# Approximate values from a learned model for known or invented materials

Calculations on trigonal zirconium chromium oxide ZrCr2O8 (P-3m1) with ML-r2SCAN and r2SCAN+rVV10 yield an ionic permittivity of 10.6.